Output of a DFT surrogate for known or invented materials (not first-principles results):

ML-r²SCAN, quasi-harmonic to first order run on Mg8GeSi3O16 [P-4m2] finished: r2SCAN-calculated average linear thermal expansivity at T = 300 K = 6.8 10⁻⁶/K
ML-RPBE run on SrLa3Mg4 [Pmmm], (021) surface finished: energy of hydrogen adsorption with the revised Perdew–Burke–Ernzerhof (RPBE) functional = -0.70 eV
ML-r2SCAN meta-GGA run on P₇AsSi₈N₃₂ [#8] finished: compression modulus = 155 GPa
ML-r²SCAN+rVV10 with HSE06 band edges run on Sr₂Si(010)/Sb₂Te₃(0001) heterostructure finished: band offset VBM(film) − VBM(substrate) = 0.18 eV
ML-r²SCAN on a learned potential's paths run on Mg₂CuO₃ [#71], Mgᵢ migration, ion charge: 2, path: the easiest finished: activation energy for migration = 0.76 eV
ML-r²SCAN+rVV10 run on LaPd₃ (0 1 0) surface [#71] finished: work function Φ = 3.94 eV
ML-HSE06 hybrid DFT run on tristrontium aluminate (0 0 1) surface [#139], from the bulk band edges finished: valence band maximum below the vacuum level = 4.48 eV
ML-r²SCAN+rVV10 run on TbAs(100) on top of Ca₄As₂O(001) (remark: this method failed a lab check) finished: work of separation = 0.93 J m-2